# Properties predicted by machine learning for real and hypothetical materials

Calculations on Ga4 In2 Se3 Zr3 in Cm with ML-DD-r²SCANH with spin-orbit coupling yield a predicted band gap of 0.19 eV. With ML-r²SCAN+rVV10 with HSE06 band edges, we obtain for the Li(110)/ilmenite-structured MgTiO3(0001) interface an electron barrier of 0.50 eV.